Predictions of a model fitted to DFT for materials that may not exist (not calculations):

ML-r2SCAN run on CuHfO3 (space group R3c) (remark: without LO-TO splitting) finished: maximum zone-center phonon frequency (no LO-TO splitting) = 747 cm-1
ML-r2SCAN run on Na2TiMoO6 (space group P-31c) (remark: without LO-TO splitting) finished: maximum zone-center phonon frequency (no LO-TO splitting) = 809 cm-1
ML-r2SCAN+U+rVV10 run on MgMnF6 (space group R-3) (remark: without LO-TO splitting) finished: maximum zone-center phonon frequency (no LO-TO splitting) = 656 cm-1
ML-r2SCAN run on Rb2Na9LiTi6Se18 (space group P-3m1) (remark: without LO-TO splitting) finished: maximum zone-center phonon frequency (no LO-TO splitting) = 346 cm-1